# Surrogate-model predictions for possibly hypothetical materials (not simulated directly)

According to ML-r2SCAN+rVV10 with HSE06 band edges, Mg (0001) (P6_3/mmc) deposited on InN (0001)A (P6_3mc) (remark: this method failed a lab check) has a φBn of -0.7 eV.

According to ML-r²SCAN, rhombohedral HfSb2Sr (R-3m) has a G-modulus of 34 GPa.

According to ML-r²SCAN, (Ge,Ca)Ox-inserted amorphous SiO2/HfO2 (inserted cations: 75% Ge, 25% Ca) (remark: a learned potential made the glass; this method failed a lab check; the HfO2 is largely crystalline) has a threshold voltage shift of -0.30 V.

At the ML-r²SCAN level, the tetragonal Ba2GeTe4(101) surface (I4/mmm) shows a WF of 4.7 eV.

At the ML-r²SCAN level, the triclinic Mo2RuSe4(001) surface (P-1) (from the bulk band edges) shows an IP of 5.3 eV.

At the ML-HSE level, orthorhombic BiO4Sn2 (Fdd2) shows a predicted band gap Eg of 0.0 eV.

At the ML-RPBE level, the orthorhombic B4FeLu(110) surface (Pbam) shows a ΔE_H (RPBE) of -1.0 eV.

According to ML-r2SCAN+rVV10 with HSE06 band edges, W (110) (Pm-3n) deposited on Zn3Mo2O9 (001) (P2_1/m) (remark: this method failed a lab check) has a φBn of 1.2 eV.

According to ML-HSE, LiAlTeBi2O8 (Cmc21) has a predicted band gap Eg of 3.9 eV.

According to ML-r2SCAN+rVV10 with HSE06 band edges, an As dopant on a Cr site in orthorhombic CrO3 (Ama2) (remark: further charges may be stable) has a (+/0) charge transition level above the VBM of 1.6 eV.

According to ML-r2SCAN with HSE06's shift, titanium bismuth lanthanum oxide glass (Bi/(Ti+Bi+La) = 0.2, La/(Ti+Bi+La) = 0.14) (remark: a learned potential made the glass; this method failed a lab check) has a predicted Tauc gap energy ET of 3.8 eV.

According to ML-r²SCAN, tetragonal Ag2BaF4 (I4/mmm) has an ε(0) of 15.

According to ML-r2SCAN+rVV10 with HSE06 band edges, Ta2N (10-10) (P-31m) deposited on RuP2 (101) (Pnnm) (remark: this method failed a lab check) has a φBn of 0.4 eV.

At the ML-r²SCAN level, orthorhombic AsC3Sc5 (Pnnm) shows a bulk elastic modulus of 115 GPa.

At the ML-r2SCAN with hybrid band edges level, the a-Tb2O3/single-layer MoTe2 insulator-semiconductor interface (remark: a learned potential made the glass; this method failed a lab check; 4f levels left out) shows a conduction band discontinuity (Tb2O3 minus MoTe2) of 2.7 eV.

According to ML-r²SCAN, tetragonal La2P3Pt4 (I-4m2) has a plasma frequency ωp of 2.7 eV.

At the ML-r2SCAN+rVV10 level, amorphous Ta37S22Nb41 (remark: a learned potential made the glass) shows a mass density (ρ) of 10.8 g cm⁻³.

According to ML-r2SCAN+rVV10, P42/nmc ZrO2(001) on Pbam PbZrO3(001) (remark: this method failed a lab check) has an interface separation energy of 1.6 J/m2.

According to ML-r2SCAN+rVV10, V3Sb (100) (Pm-3n) deposited on TbTe (100) (Fm-3m) (remark: this method failed a lab check) has an interface separation energy of 1.9 J/m2.

At the ML-r²SCAN level, Ir2ZnAl2 (P-3m1) shows a predicted band gap Eg of 0.0 eV.

According to ML-r²SCAN, CaMg(CO3)2 (R-3) has an average LTC at room temperature excluding isotope scattering, from r2SCAN Boltzmann transport calculations of 7 W/mK.

According to ML-r²SCAN, the tetragonal AgBe2InS4(102) surface (I-42m) has an IP of 6.1 eV.

According to ML-r2SCAN with HSE06 band edges, an As dopant on a Se site in triclinic GeLiSe2 (P-1) (in the growth that favours it most) (remark: further charges may be stable) has a formation energy with the Fermi level at midgap of 0.8 eV.

According to ML-r2SCAN+rVV10 with HSE06 band edges, the GaS (0001) (P6_3/mmc)/LaBO3 (100) (Pnma) heterojunction has a ΔEv (GaS relative to LaBO3) of 0.9 eV.